compound & symmetry & system & method & result \\
\hline
GeIrPt2O8 & P63/mmc & (10-11) surface & ML-RPBE & CO adsorption energy (RPBE) -1.60 eV \\
(30$\bar{1}$)-oriented Ba4 O3 Si1 surface & P2$_{1}$/m & - & ML-RPBE & DFT (RPBE) adsorption energy for S* -2.50 eV \\
cadmium zinc telluride (CdZn$_{3}$Te$_{4}$) & I$\bar{4}$2m & (102) slab & an ML model of the study of adsorption in HSE06+D4 (starting from r2SCAN+rVV10's structures) & O adsorption energy (HSE06+D4) 1.94 eV \\
rubidium platinum carbide (Rb$_{2}$PtC$_{2}$) & P4$_{1}$22 & (110) slab & an ML model of the study of adsorption in HSE06+D4 (starting from r2SCAN+rVV10's structures) & O adsorption energy (HSE06+D4) 1.09 eV \\
Pt2Rh3Zn & R-3m & (01-15) surface & ML-r²SCAN & adsorption energy E$_{ads}$ of S at the r2SCAN level -2.25 eV \\
iron cobalt germanide (FeCo$_{4}$Ge$_{7}$) & P$\bar{1}$ & (001) slab & an ML model of the study of adsorption in HSE06 (starting from r2SCAN's structures) & NH$_{3}$ adsorption energy (HSE06) -0.86 eV \\
Mg13Rh & C2/m & (001) surface & ML-RPBE & DFT (RPBE) adsorption energy for H* -0.08 eV \\
(111)-oriented La3 O3 Sb1 surface & Fmmm & - & an ML model of the study of adsorption in HSE06 (starting from r2SCAN's structures) & OH adsorption energy (HSE06) -1.29 eV \\